Estimates for ideal, clean interfaces

{"formula": "cubic NdCd(100)/trigonal PtSe2(0001) interface", "xc": "estimated r2SCAN+rVV10", "work of interfacial separation [J m-2]": 2.42}
{"formula": "I-42d ZnSnSb2(101) on Pnnm PtO2(100)", "xc": "estimated r2SCAN+rVV10", "work of interfacial separation [J m-2]": 2.28}
{"formula": "P-62m TaN(10-11) on R-3m KLaO2(10-14)", "xc": "estimated r2SCAN+rVV10", "remark": "this method failed a lab check: work of separation", "work of interfacial separation [J m-2]": 1.2}
{"formula": "film of Os(0001) on CeO2(110) (fluorite type)", "xc": "estimated r2SCAN+rVV10", "remark": "this method failed a lab check: a work of adhesion's change between two substrates", "work of separation (WoS) [J m-2]": 1.72}